Properties predicted by machine learning for real and hypothetical materials

| formula | space group | theory | transverse elastic wave velocity v_t [km s⁻¹] |
|---|---|---|---|
| BaSeO3 | P21/m | ML-r²SCAN | 2.23 |
| MgAu2Sn3 | Pn-3m | ML-r²SCAN | 1.37 |
| ErTi2Ga2Pt2 | R3m | ML-r²SCAN | 2.29 |
| Sn(NH3)2Cr2O4 | Pmmn | ML-r²SCAN+U+rVV10 | 2.89 |
| Sc6HfSe2 | P-62m | ML-r²SCAN | 2.97 |
| KY2LiSe4 | Cmcm | ML-r²SCAN | 2.46 |
| Zn3Zr2TiN6 | P31m | ML-r²SCAN | 3.78 |
| Sn2Si | P-3m1 | ML-r²SCAN | 2.66 |
| ZrV5C5 | C2/m | ML-r²SCAN | 5.35 |
| ReRhIr2 | P4/mmm | ML-r²SCAN | 3.39 |
| Mg2SiSn2Mo2O14 | Pmn2_1 | ML-r²SCAN | 3.73 |
| Ca4Lu2Cu2NiO11 | P2_1/c | ML-r²SCAN | 3.34 |